Ni₃N(101̄1)/MgCN₂(112̄0) / ML-r2SCAN+rVV10 with HSE06 band edges (remark: this method failed a lab check) / Φ_Bn 2.66 eV
orthorhombic Pd₄La₃Ca₃ [Amm2, orthorhombic] / ML-DFT-r2SCAN / bulk modulus B_0 50.2 GPa
monoclinic CuPd₆Co [C2/m, monoclinic] / ML-DFT-r2SCAN / ΔH_f -0.02 eV/atom
orthorhombic GaAgS₂ [Pbcn, orthorhombic], Ag interstitial migration, ion charge: 1, path: the easiest / ML-r2SCAN on a learned potential's paths / E_m 0.12 eV
monoclinic ZnCu₄S₃(110) slab [C2, monoclinic] / ML-DFT-r2SCAN / E_vac − E_VBM 5.01 eV
Ni4Ge3Si [Pm] / ML-DFT-r2SCAN / ΔH_f -0.29 eV/atom
W6H16GeN10O8 [P-1] / ML-r2SCAN+rVV10 / shear modulus 28.5 GPa
AuMo/amorphous Al₂O₃ / ML-DFT-r2SCAN (remark: a learned potential made the glass) / unrelaxed work of separation 0.87 J/m^2
ScRuIrGa [Pmmm] / ML-DFT-r2SCAN / shear modulus 90 GPa
rhombohedral Bi₃SbTe₆ [R3m, rhombohedral] / ML-r2SCAN+rVV10 / average lattice thermal conductivity κ_L at room temperature without isotope scattering (Boltzmann transport equation, r2SCAN) 1.27 W/(m·K)
Fm-3m BaSe(100) on Fm-3m PbSe(100) / ML-r2SCAN+rVV10 (remark: this method failed a lab check) / work of separation (WoS) 0.65 J/m^2
Be3MnSe4 [I-42m] / ML-DFT-r2SCAN / m_e* 1.12 mₑ
tetragonal Sb₂O₂Te [I4/mmm, tetragonal] / ML-DFT-r2SCAN / electron-phonon resistivity at 300 K 60 μΩ·cm
rhombohedral FeAgO₂(101̄4) slab [R3̄m, rhombohedral] / ML-r2SCAN+U+rVV10 / E_vac − E_VBM 5.21 eV
K₀.₅Ag₀.₅NbO₃/BaSnO₃ interface, strained to SrZrO₃ (001) / an ML model of a dielectric-dependent hybrid with spin–orbit coupling (remark: this method failed a lab check) / conduction band offset of BaSnO₃ with respect to K₀.₅Ag₀.₅NbO₃ -0.21 eV
Ti₂AlC(0001)/LaCuOS(101) / ML-r2SCAN+rVV10 with HSE06 band edges (remark: this method failed a lab check) / Φ_Bn 0.90 eV
glassy Zr₅₆Ta₉W₃B₃₂ / ML-DFT-r2SCAN (remark: a learned potential made the glass) / dens. 7.45 g cm⁻³
RuAl(100)/Ca₂AsI(0001) / ML-r2SCAN+rVV10 with HSE06 band edges (remark: this method failed a lab check) / Φ_Bn 1.19 eV
monoclinic Li₃BN₂, Cr_Li / ML-DD-RSH-CAM (remark: further charges may be stable) / trap level E_t − E_v (0/+1) 4.16 eV
hexagonal AlPtTi [P6₃/mmc, hexagonal], Al–Pt antisite pair, charge: 0 / ML-DFT-r2SCAN / formation energy of a pair of neighbouring anti-site defects 1.32 eV
orthorhombic In₄Mg₄Sr₃(121) slab [Immm, orthorhombic] / ML-RPBE / energy of adsorption of OH (GGA-RPBE) -1.69 eV
LuFe3W2O12 [Cc] / ML-r2SCAN+U / predicted energy gap 2.26 eV
In₀.₂₅Al₀.₇₅As₀.₇₅P₀.₂₅/GaAsSb (Sb content 25%) interface, strained to GaAs (110) / ML-HSE06 with spin–orbit coupling (remark: this method failed a lab check) / conduction band offset of GaAs₀.₇₅Sb₀.₂₅ with respect to In₀.₂₅Al₀.₇₅As₀.₇₅P₀.₂₅ 0.00 eV
A15 Cr₃Ge(310) slab / ML-r2SCAN+rVV10 / work function Φ 4.26 eV